Estimates for ideal, clean interfaces

When cubic BaSnO3(110)/rhombohedral KNdS2(10-14) is calculated with surrogate r²SCAN+rVV10, the W_sep is 1 J/m². When cubic LaPt2(111)/Fe2P-type Pd2Si(11-21) is calculated with surrogate r²SCAN+rVV10, the W_sep is 3 J/m². We ran surrogate r²SCAN+rVV10 on tetragonal AlInAs2(100) [zincblende (110)]/cubic ZnTe(110) and found that its W_sep is 1.3 J/m². When cubic ThN(100)/cubic YZn(110) is calculated with surrogate r²SCAN+rVV10, the W_sep is 1.7 J/m². We ran surrogate r²SCAN+rVV10 on cubic FeRh(111)/cubic SrMg(100) and found that its W_sep is 3.2 J/m². When α-Ta(110)/CsCl-type TiTc(111) is calculated with surrogate r²SCAN+rVV10, the W_sep is 4.8 J/m². We ran surrogate r²SCAN+rVV10 on hexagonal close-packed Lu(0001)/cubic C(110) (remark: this method failed a lab check: work of separation) and found that its W_sep is 4.8 J/m². We ran surrogate r²SCAN+rVV10 on cubic MgAl2O4(110)/tetragonal Ga2AsP(112) [zincblende (110)] and found that its W_sep is 1.2 J/m². When cubic SrMg(100)/monoclinic CuAl(11-2) is calculated with surrogate r²SCAN+rVV10, the W_sep is 2.1 J/m². We ran surrogate r²SCAN+rVV10 on Fm-3m PaAs(100) on P6/mmm YB2(11-20) and found that its W_sep is 1.8 J/m². When hexagonal Zn(0001)/orthorhombic Mo2C(111) is calculated with surrogate r²SCAN+rVV10, the W_sep is 3.1 J/m². When tetragonal Zr5Te4(110)/trigonal AgScSe2(10-12) is calculated with surrogate r²SCAN+rVV10 (remark: this method failed a lab check: work of separation), the W_sep is 0.8 J/m². We ran surrogate r²SCAN+rVV10 on B2 ThTe(110)/B1 KF(100) (remark: this method failed a lab check: work of separation) and found that its W_sep is 0.6 J/m². We ran surrogate r²SCAN+rVV10 on cubic ScPd3(100)/orthorhombic Cu3Sn(001) and found that its W_sep is 3 J/m². When cubic Ir(111)/cubic Yb(111) is calculated with surrogate r²SCAN+rVV10, the W_sep is 3.8 J/m². When Pm-3m Ti3AlN(110) on I4/mcm Ta5Si3(110) is calculated with surrogate r²SCAN+rVV10, the W_sep is 4.3 J/m². We ran surrogate r²SCAN+rVV10 on orthorhombic Zr3AlN(010)/cubic GaP(110) (remark: this method failed a lab check: work of separation) and found that its W_sep is 3.1 J/m². We ran surrogate r²SCAN+rVV10 on tetragonal CoPt(101)/tetragonal TiAlN2(110) [rock salt (100)] and found that its W_sep is 2.4 J/m². When hexagonal Nb5N6(10-12)/tetragonal Hf3Si2(110) is calculated with surrogate r²SCAN+rVV10, the W_sep is 3.9 J/m². When cubic YZn(110)/rhombohedral LiPb(01-12) is calculated with surrogate r²SCAN+rVV10, the W_sep is 1.8 J/m². We ran surrogate r²SCAN+rVV10 on Cu3Au-type NbIr3(100)/orthorhombic InS(100) (remark: this method failed a lab check: work of separation) and found that its W_sep is 2.6 J/m². When R3m MoS2(0001) on R-3m NaScO2(0001) is calculated with surrogate r²SCAN+rVV10, the W_sep is 0.4 J/m². We ran surrogate r²SCAN+rVV10 on R-3 NaBiO3(0001) on F-43m GaAs(110) and found that its W_sep is 0.3 J/m². When the interface between Rh(111) and W-terminated W2B(001) is calculated with surrogate r²SCAN+rVV10 (remark: this method has passed no lab check, and failed one on pairs that react), the W_sep is 6.3 J/m². When hexagonal Pt2B(0001)/hexagonal NbN(10-11) is calculated with surrogate r²SCAN+rVV10, the W_sep is 4.1 J/m². When the interface between Ce(111) and PdCoO2(01−12) is calculated with surrogate r²SCAN+rVV10 (remark: this method has passed no lab check, and failed one on pairs that react), the W_sep is 3.4 J/m². When cubic RuAl(100)/orthorhombic Ru5Si3(010) is calculated with surrogate r²SCAN+rVV10, the W_sep is 5.2 J/m². When hexagonal Be(0001)/hexagonal Co(0001) is calculated with surrogate r²SCAN+rVV10, the W_sep is 4.5 J/m². We ran surrogate r²SCAN+rVV10 on cubic YPd3(110)/tetragonal Mo2N(100) and found that its W_sep is 3.1 J/m². We ran surrogate r²SCAN+rVV10 on oP10-CrB4(100)/NaCl-type InTe(110) and found that its W_sep is 2.3 J/m². We ran surrogate r²SCAN+rVV10 on rhombohedral Al4C3(0001)/rhombohedral CaPtF6(01-12) and found that its W_sep is 1.2 J/m². We ran surrogate r²SCAN+rVV10 on D03 LaMg3(111)/low-BaSi2O5(100) (remark: this method failed a lab check: work of separation) and found that its W_sep is 0.9 J/m².